Approximate values from a learned model for real and hypothetical materials (not simulated directly)

[ML-r2SCAN+U] monoclinic Ga2CoTeO6 (C2/c, #15): shear modulus G = 48 GPa
[ML-r2SCAN+rVV10] C2/c SrGeO3(10-1) on I41md TaP(001), fit 3 (remark: this method failed a lab check): ideal work of separation (W_sep) = 2.5 J m-2
[ML-r2SCAN+rVV10 with HSE06 band edges] ML SnO contacted by CoSi2(111) (remark: this method failed a lab check): n-type Schottky barrier height = 1.6 eV
[ML-r²SCAN] cubic Al3Zr3C (Fd-3m, #227): predicted E_g = 0.0 eV